Estimated by a model fitted to DFT

* monoclinic HfO2, nickel-phosphorus pair (Ni_i–P_O): ML-predicted DFT-HSE06 binding energy (P_O[3+] + Ni_i[2+] ⇌ (P_O-Ni_i)[5+], energy cost of separating the pair) -0.19 eV